Estimated by a model fitted to DFT

Calculations on the first-neighbour pair formed by Li on the Hf sublattice and the C_O substitutional defect in polar orthorhombic HfO2 with surrogate HSE06 (remark: shallow levels aren't counted) yield a ε(+3/+1) above the valence band maximum of 2.77 eV.
With ML-estimated HSE06, we obtain for the K_Ga-Ni_i complex in wurtzite GaN (space group P63mc) (remark: shallow levels aren't counted) a ε(+2/+1) referenced to the valence band edge of 0.24 eV.
Calculations on a complex of C replacing a B atom and a F_N substitution in bulk hexagonal BN with ML-HSE06 yield a defect-pair binding energy for C_B(+1) + F_N(+1) → C_B–F_N(+2) of -0.61 eV.
With surrogate HSE06, we obtain for the La_In-P_In complex in bixbyite In2O3 (space group Ia-3) (remark: shallow levels aren't counted) a +2/0 ionization level above the VBM of 2.53 eV.
With ML-HSE06, we obtain for Be on Ga's site next to Mo on Ga's site in β-Ga2O3 (space group C2/m) a pair binding energy (Be_Ga(-1) + Mo_Ga(+2) → Be_Ga–Mo_Ga(+1)) of 0.97 eV.
With ML-estimated HSE06, we obtain for antimony replacing a molybdenum atom beside substitutional hafnium on the molybdenum sublattice in bulk 2H-MoS2 a binding energy (positive if they attract) (between neutral defects) of 0.1 eV.
With surrogate HSE06, we obtain for a Cl atom occupying an O site paired with Mg at an Al site in theta-Al2O3 (remark: shallow levels aren't counted) a ε(+2/+1) above the valence band maximum of 0.18 eV.
With ML-predicted HSE06, we obtain for Ga at a Hf site paired with Ge substituting for Hf in HfZrO4 (space group Pc) (an ordered alloy) a Fermi-level-dependent binding energy at the conduction band's bottom of -0.43 eV.
Calculations on In replacing a Zr atom paired with a F interstitial in monoclinic ZrO2 with surrogate HSE06 yield a binding energy in the neutral charge state of 1.46 eV.
Calculations on the Cl_C-Cl_C complex in 4H-SiC with estimated HSE06 yield a defect-pair binding energy for Cl_C(+2) + Cl_C(+2) → Cl_C–Cl_C(+4) of -0.75 eV.
Calculations on the Ag_Ge-N_Ge complex in diamond-cubic Ge (space group Fd-3m) with estimated HSE06 yield a binding energy when E_F lies at mid-gap of 1.65 eV.
With ML-HSE06, we obtain for one Ga atom in place of a host Sc atom directly beside a single C atom replacing O in bixbyite Sc2O3 (remark: shallow levels aren't counted) a transition level below conduction band (-1/-2) of 2.16 eV.